Within ML-r2SCAN with HSE06 band edges, VGe2 on Si(110), with segregated N (remark: this method failed a lab check) is found to have an electron barrier of 0.50 eV.

Fm$\bar{3}$m TbAs(100) on a R3m InSe(0001) substrate was studied in ML-r2SCAN+rVV10 with HSE06 band edges (remark: this method failed a lab check; 4f levels left out), where its electron barrier equals -0.26 eV.

Within ML-r2SCAN meta-GGA, the (010) surface of SrCaZr2O6 (Pmc21) (from the bulk band edges) is found to have an ionization potential of 5.99 eV.

the CoSi$_{2}$(111)/SnS monolayer junction was studied in ML-r2SCAN+rVV10 with HSE06 band edges (remark: this method failed a lab check), where its electron barrier equals 1.32 eV.

the Pt$_{3}$IrGaCa$_{3}$ (02$\bar{2}$1) surface (R3, rhombohedral) was studied in ML-r2SCAN meta-GGA, where its surface energy equals 1.17 J/m².

Within ML-r2SCAN meta-GGA, NiSb on InP(001) is found to have an interface energy of 0.81 J/m².

Within ML-HSE06 + spin-orbit coupling, the interface of In$_{x}$Ga$_{1-x}$P (x = 0.625) with In$_{0.25}$Ga$_{0.75}$As$_{0.375}$P$_{0.625}$, pseudomorphic on GaSb(001) (remark: this method failed a lab check) is found to have an electron barrier from the first layer into the second of -0.07 eV.

Within ML-r2SCAN meta-GGA, Ge4TeS3 (Pna21) (at 300 K) is found to have an isotopically pure lattice thermal conductivity of 2.03 W/(m K).

the interface of Zn$_{x}$Cd$_{1-x}$Se (x = 0.25) with CdS$_{0.4375}$Se$_{0.1875}$Te$_{0.375}$, pseudomorphic on GaAs(110) was studied in ML-HSE06 + spin-orbit coupling (remark: this method failed a lab check), where its hole barrier from the first layer into the second equals -0.47 eV.

the Rb$_{2}$TeS$_{4}$ (22$\bar{1}$) surface (C2/m, monoclinic) was studied in ML-r2SCAN+rVV10, where its surface energy equals 0.31 J/m².

a-Er$_{0.6}$Si$_{0.4}$O$_{1.7}$/SiGe was studied in ML-r2SCAN with hybrid band edges (remark: a learned potential made the glass; this method failed a lab check; 4f levels left out), where its electron barrier equals 2.61 eV.

Within ML-r2SCAN+rVV10 with HSE06 band edges, Pnma IrGe(001) on an I$\bar{4}$2d ZnSiAs$_{2}$(100) substrate (remark: this method failed a lab check) is found to have an electron barrier of 1.26 eV.